# ML estimates (not first-principles results)

compound	space group	system	method	E_mig [eV]
Bi2Au4O5	Pnna	V_O migration, ion charge: -2, path: the easiest	ML-HSE06 on a learned potential's paths	0.73
LaTaO4 (lanthanum tantalate)	P21/c	V_O migration, ion charge: -2, path: the easiest	ML-r²SCAN on a learned potential's paths	0.48